tetragonal SnO (001) with a cubic HfN (100) overlayer; ML-r2SCAN+rVV10 with HSE06 band edges (remark: this method failed a lab check); Schottky barrier Φn -0.3 eV
orthorhombic K4Na2Ga2Te3O3 in Cmme, No. 67; ML-r2SCAN meta-GGA; isotropic average of the lattice thermal conductivity tensor at 300 K without isotopic disorder (phonon Boltzmann equation, r2SCAN meta-GGA) 1.1 W/(m·K)